- SiO2-Al2O3-MgO-TiO2 glass (22 mol% Al2O3, 13.4 mol% MgO and 9.8 mol% TiO2, balance SiO2): ML-r2SCAN (remark: a learned potential made the glass) predicted gap with tail states 3.22 eV
- Al2O3/Y2O3-doped SiO2 glass (13.2 mol% Al2O3 and 6.6 mol% Y2O3): ML-HSE06 (remark: a learned potential made the glass) predicted gap with tail states 5.89 eV
- Ta2O5/Y2O3-doped SiO2 glass (18.6 mol% Ta2O5 and 5.6 mol% Y2O3): ML-r2SCAN (remark: a learned potential made the glass) predicted gap with tail states 4.02 eV
- Si0.81Al0.1Ta0.09OxNy glass (N/(N+O) = 0.38): ML-r2SCAN (remark: a learned potential made the glass) predicted gap with tail states 2.60 eV
- Al2O3-doped SiO2 glass (1 mol% Al2O3): ML-HSE06 (remark: a learned potential made the glass) predicted gap with tail states 6.26 eV
- amorphous P55Te45: ML-r²SCAN+D3 (remark: a learned potential made the glass) predicted gap without tail states 0.96 eV
- Ta2O5/Y2O3-doped Ga2O3 glass (8 mol% Ta2O5 and 6 mol% Y2O3): ML-r2SCAN (remark: a learned potential made the glass) predicted gap with tail states 3.39 eV
- GeOxNy glass (N/(N+O) = 0.35): ML-HSE06 (remark: a learned potential made the glass) predicted gap with tail states 3.33 eV
- amorphous Al57Si43 oxynitride with 17% N: ML-r2SCAN (remark: a learned potential made the glass) predicted gap with tail states 3.64 eV
- S34As28Ga27Se11 glass: ML-r²SCAN+D3 (remark: a learned potential made the glass) predicted gap without tail states 1.84 eV
- Al2O3-SiO2-Ta2O5-TiO2 glass (31 mol% Al2O3, 9.9 mol% Ta2O5 and 7 mol% TiO2, balance SiO2): ML-r2SCAN (remark: a learned potential made the glass) predicted gap with tail states 3.41 eV
- amorphous As59Al41 oxide: ML-HSE06 (remark: a learned potential made the glass) predicted gap with tail states 4.74 eV
- amorphous As32Ge8Se60: ML-HSE06 (remark: a learned potential made the glass) predicted gap without tail states 2.27 eV
- amorphous Ge46Sb14Si11Se24S5: ML-HSE06 (remark: a learned potential made the glass) predicted gap without tail states 1.54 eV
- amorphous Y51Si46Ti3 oxynitride with 17% N: ML-HSE06 (remark: a learned potential made the glass) predicted gap with tail states 4.27 eV
- SrO-doped Al2O3 glass (19.8 mol% SrO): ML-r2SCAN (remark: a learned potential made the glass) predicted gap with tail states 4.05 eV
- Se66Ge21Si13 glass: ML-HSE06 (remark: a learned potential made the glass) predicted gap without tail states 2.38 eV
- Al0.55Si0.33Y0.12OxNy glass (N/(N+O) = 0.12): ML-HSE06 (remark: a learned potential made the glass) predicted gap with tail states 4.72 eV
- Al0.405Si0.375Ta0.12Y0.1OxNy glass (N/(N+O) = 0.14): ML-r2SCAN (remark: a learned potential made the glass) predicted gap with tail states 3.40 eV
- Te44As25Si18Se13 glass: ML-HSE06 (remark: a learned potential made the glass) predicted gap without tail states 1.72 eV
- amorphous As73Al19Sc8 oxynitride with 32% N: ML-r2SCAN (remark: a learned potential made the glass) predicted gap with tail states 2.62 eV
- MgO-SiO2-Ta2O5 glass (42 mol% SiO2 and 10.5 mol% Ta2O5, balance MgO): ML-HSE06 (remark: a learned potential made the glass) predicted gap with tail states 5.23 eV
- Al2O3-Y2O3-SiO2-TiO2 glass (32.3 mol% SiO2, 22.6 mol% Y2O3 and 6.5 mol% TiO2, balance Al2O3): ML-HSE06 (remark: a learned potential made the glass) predicted gap with tail states 4.90 eV
- S41Ga21As19Ge19 glass: ML-HSE06 (remark: a learned potential made the glass) predicted gap without tail states 2.15 eV
- amorphous Ge21Si4Sb6S55Se14: ML-r²SCAN+D3 (remark: a learned potential made the glass) predicted gap without tail states 2.25 eV
- MgO-SiO2-TiO2-Al2O3 glass (19.4 mol% SiO2, 4.1 mol% TiO2 and 2 mol% Al2O3, balance MgO): ML-r2SCAN (remark: a learned potential made the glass) predicted gap with tail states 3.62 eV
- As64S36 glass: ML-HSE06 (remark: a learned potential made the glass) predicted gap without tail states 2.11 eV
- Si0.61Mg0.39OxNy glass (N/(N+O) = 0.06): ML-r2SCAN (remark: a learned potential made the glass) predicted gap with tail states 3.84 eV
- Se72Te28 glass: ML-r²SCAN+D3 (remark: a learned potential made the glass) predicted gap without tail states 1.16 eV
- Se65Ge22Sb13 glass: ML-HSE06 (remark: a learned potential made the glass) predicted gap without tail states 2.25 eV
- amorphous Si81Te12Ta7 oxynitride with 6% N: ML-r2SCAN (remark: a learned potential made the glass) predicted gap with tail states 3.01 eV
- Se82S18 glass: ML-HSE06 (remark: a learned potential made the glass) predicted gap without tail states 2.36 eV